compound & symmetry & method & perceptual lightness L* \\
\hline
Y₂Ru₃Pd₅ & Ibam & ML-r2SCAN & 81.4 \\
Mg₂Ir₂Bi & P4/mbm & ML-r2SCAN & 81.1 \\
Ba₄La₂Mg₃Co₉Sn₁₂ & C2/m & ML-r2SCAN & 73.7 \\
Ca2Au2Pt3 & C2/m & ML-r2SCAN & 77.2 \\
Al₃Zn₂Ge₄Te₉ & P6̄m2 & ML-r2SCAN & 70.2 \\
SrAgSn₂Si & I4mm & ML-r2SCAN & 80.5 \\
Ca₄Au & Pm3̄n & ML-r2SCAN & 89.0 \\
LiAu₁₀Bi & Pmmm & ML-r2SCAN & 82.1 \\
Ba₂CoRhO₆ & Fm3̄m & ML-r2SCAN+U & 56.8 \\
VMo5Si2 & P-4m2 & ML-r2SCAN & 82.0 \\
Ag₂ScNi₂ & P4/mbm & ML-r2SCAN & 80.6 \\
Zr₃Sb₄TeO₁₆ & Cmmm & ML-r2SCAN & 44.2 \\
HfCu6Ge4 & P-6m2 & ML-r2SCAN & 81.1 \\
CaAg₁₃ & Fm3̄c & ML-r2SCAN & 95.9 \\
SrFe₅Au₇ & Pmn2₁ & ML-r2SCAN & 80.0 \\
Zr4Al3Zn3Ni2Ag3Ge3 & F-43m & ML-r2SCAN & 76.7 \\
BaRh₂Si₂ & P2₁/c & ML-r2SCAN & 72.8 \\
Zr₃Te₄ & C2/m & ML-r2SCAN+rVV10 & 63.9 \\
PdNi₃Ag₂ & P3̄m1 & ML-r2SCAN & 83.5 \\
CuZn₂O₃ & P6₃/mcm & ML-r2SCAN & 41.4 \\
Fe₈CoP & R3m & ML-r2SCAN & 79.5 \\
ZnScMo2 & P4mm & ML-r2SCAN & 80.4 \\
Ca₂IrFe & Amm2 & ML-r2SCAN & 73.4 \\
Y3IrGe3 & Cmcm & ML-r2SCAN & 71.5 \\